Estimated by a model fitted to DFT

We ran ML-estimated r2SCAN+rVV10 on Pm-3m SrTiO3(110) on F-43m ThNiSn(110) and found that its work of separation is 1.76 J/m². When the tetrairon nitride (110) (Pm-3m)/dinickel germanide (100) (Pnma) interface is calculated with ML-estimated r2SCAN+rVV10, the work of separation is 4.23 J/m². When ruthenium aluminide (110) bonded to titanium disilicide (010) (C54 type) is calculated with ML-estimated r2SCAN+rVV10 (remark: this method has passed no lab check, and failed one on pairs that react), the work of separation is 4.33 J/m². We ran ML-estimated r2SCAN+rVV10 on the TaNi2(110) (I4/mmm)/magnesium telluride (10-10) (P63mc) interface (remark: this method failed a lab check: work of separation) and found that its work of separation is 1.48 J/m². We ran ML-estimated r2SCAN+rVV10 on the lanthanum gallate (100) (Pnma)/potassium hexafluorosilicate (110) (Fm-3m) interface and found that its work of separation is 0.54 J/m². When the CoPt(100) (P4/mmm)/tantalum diantimonide (10-1) (C2/m) interface is calculated with ML-estimated r2SCAN+rVV10, the work of separation is 3 J/m². We ran ML-estimated r2SCAN+rVV10 on CuAu(101) on Ta2O5(111) (B-type pentoxide structure) (remark: this method failed a lab check: a work of adhesion's change between two substrates) and found that its work of separation is 0.68 J/m². We ran ML-estimated r2SCAN+rVV10 on ruthenium aluminide (110) bonded to rutile-type zinc fluoride (110) (remark: this method failed a lab check: a work of adhesion's change between two substrates) and found that its work of separation is 0.86 J/m². We ran ML-estimated r2SCAN+rVV10 on silver(111) bonded to Sc-ended aluminium diboride-type scandium diboride (11−21) (remark: this method has passed no lab check, and failed one on pairs that react) and found that its work of separation is 1.75 J/m². When the iridium oxide (110) (P42/mnm)/zirconia(100) (Pca21) interface is calculated with ML-estimated r2SCAN+rVV10 (remark: this method failed a lab check: work of separation), the work of separation is 1.83 J/m². When the scandium diboride (11-20) (P6/mmm)/Sr2PdO3(001) (Immm) interface is calculated with ML-estimated r2SCAN+rVV10 (remark: this method failed a lab check: work of separation), the work of separation is 1.65 J/m². When the indium(001) (I4/mmm)/VTc(100) (Pm-3m) interface is calculated with ML-estimated r2SCAN+rVV10, the work of separation is 3.56 J/m². When the tungsten carbide (10-11) (P-6m2)/cadmium germanium arsenide (110) (I-42d) interface is calculated with ML-estimated r2SCAN+rVV10 (remark: this method failed a lab check: work of separation), the work of separation is 2.52 J/m². When the niobium triselenide (10-1) (P21/m)/Pt2Si3(0001) (P63/mmc) interface is calculated with ML-estimated r2SCAN+rVV10, the work of separation is 0.82 J/m². We ran ML-estimated r2SCAN+rVV10 on the Ta2Ni(211) (I4/mcm)/RbLaO2(10-14) (R-3m) interface (remark: this method failed a lab check: work of separation) and found that its work of separation is 1.4 J/m². We ran ML-estimated r2SCAN+rVV10 on the calcium fluoride (110) (Fm-3m)/ScAlN2(110) (Pmc21) [wurtzite (10-10)] interface and found that its work of separation is 1.38 J/m².